Machine-learning estimates, not calculations

Task: estimate the estimated r2SCAN+rVV10 result for Ni(001) in contact with andalusite-structured Al2SiO5(001) (remark: this method failed a lab check: a work of adhesion's change between two substrates).
Answer: separation work 1.2 J m⁻²